Approximate values: calculated results with some random noise added.

According to approximate HSE, the impurity energy at the interface relative to the Ge interior for substitutional N on the Ge site at the GaAs/Ge(001) interface (1.55×10¹⁴/cm²) equals -0.39 eV.
Going by approximate HSE, the metastable (−/2−) charge transition level below the CBM for an In_{Hf}-Mg_{Hf} pair in monoclinic HfO2 should be about 3.1 eV.
Note on Mg substituting for Ga or In at the In0.25Ga0.75As/GaAs(001) interface (0.78×10¹⁴/cm²): interface segregation energy with respect to a bulk-like site in GaAs with approximate r²SCAN is about -0.2 eV.
Property: GB segregation energy E_seg per defect; system: the Rh Σ11(332) grain boundary with C at interstitial site 1; approximate r2SCAN (Ansatz, on a learned potential's structure, coarse mesh) value: -0.19 eV.
With exchange and correlation described by approximate HSE, the partition energy in Si0.75Ge0.25 relative to Si for interstitial Br at the Si0.75Ge0.25/Si(110) interface (1.19×10¹⁴/cm²) (remark: another sort of site lies lower; the alloy is an ordered stand-in) is -0.19 eV.
For F as an interstitial at the interface of GaAs on Ge(110) (1.46×10¹⁴ per cm²), the approximate r²SCAN energy of an interstitial in bulk GaAs relative to the main interface site is 0.06 eV.
We report the approximate PBE0 (2−/3−) charge transition level above the VBM for a N_{O}-V_{O} pair in ordered Hf0.5Zr0.5O2 (Pc, compositionally ordered alloy) (remark: a level of N_O–v_O may be missing) as about 5.5 eV.
The barrier height for electrons going from HfSe2 to SrFI for a SrFI/HfSe2 van der Waals heterostructure, according to approximate r2SCAN+rVV10 with HSE06 band edges, is 3.1 eV.
Evaluating the barrier height for electrons going from HfNBr to SnS2 for a SnS2/HfNBr van der Waals heterostructure with approximate r2SCAN+rVV10 with HSE06 band edges gives about -1.00 eV.
Going by approximate HSE, the pair binding energy (energy released on pairing) for neutral pair from neutral constituents for a Ga_{Hf}-Ta_{Hf} pair in ordered Hf0.5Zr0.5O2 (Pc, compositionally ordered alloy) should be 4.42 eV.
Question: For a S_{As}-V_{As} pair in zincblende GaAs (F-43m) (remark: the host may rearrange around S_As–v_As(0); S_As–v_As can rearrange into a lower defect), what is the metastable (+/0) charge transition level below the CBM in approximate HSE? Answer: about 1.39 eV.
Note on a WSeS/Mo0.75W0.25S2 van der Waals heterostructure (remark: this method failed a lab check: barrier for holes): barrier height for holes going from Mo0.75W0.25S2 to WSeS with approximate r2SCAN+rVV10 with HSE06 band edges is about -0.43 eV.
If approximate r²SCAN is used for Br in Ta at 650 K, the resulting GB segregation energy at the energetically preferred site is about -2.59 eV.
In the case of the interface of Si0.5Ge0.5 on Si(110) (remark: the alloy is an ordered stand-in), the barrier height for electrons going from Si to Si0.5Ge0.5 from approximate r²SCAN is 0.00 eV.
In this work, the energy at the P site in bulk InP relative to the main interface site for S substituting for As or P at the In0.5Al0.5As/InP(001) interface (1.43×10¹⁴/cm²) at the approximate r²SCAN level is about 0.0 eV.
The approximate HSE value of the metastable (−/2−) charge transition level below the CBM for a Si_{Hf}-O_{i} pair in o-HfO2 (Pca21) is about 4.14 eV.
System: C on S's site next to C on S's site in 2H-MoS2 (P63/mmc); functional: approximate HSE; (0/−) charge transition level below the CBM: 1.26 eV.
